Machine-learning estimates, not calculations

Crystal & Functional & Remark & Work of separation [J/m²] \\
\hline
Co(0001) on NiSi(210) (MnP structure) & ML-predicted r2SCAN+rVV10 & this method has passed no lab check, and failed one on pairs that react & 3.5 \\
tetragonal Nb$_5$Si$_3$(101) on top of rhombohedral Ni$_3$C(11-23) & ML-predicted r2SCAN+rVV10 & - & 4.3 \\
Li(110) on N-ended Ti3AlN(111) (antiperovskite structure) & ML-predicted r2SCAN+rVV10 & this method has passed no lab check, and failed one on pairs that react & 2.1 \\
orthorhombic SiSe$_2$(010) on top of tetragonal LaOCl(001) & ML-predicted r2SCAN+rVV10 & - & 0.4 \\
P6/mmm TaB2(10-11) on Cmcm YGe(010) & ML-predicted r2SCAN+rVV10 & - & 2.7 \\
orthorhombic YCuS$_2$(001) on top of trigonal AgScSe$_2$(0001) & ML-predicted r2SCAN+rVV10 & - & 0.8 \\
cubic CsF(100) on top of tetragonal CaHBr(001) & ML-predicted r2SCAN+rVV10 & - & 0.1 \\
P4/mmm PdHg(101) on Pm-3n Mo3Ge(100) & ML-predicted r2SCAN+rVV10 & - & 2.8 \\